Estimates, from a fitted model

Using Lu₀.₃Yb₀.₇VO₄? Its ML-estimated band gap is 3.40 eV.
Using Sb₂.₈Nb₀.₂H₂? Its ML-estimated band gap is 0.59 eV.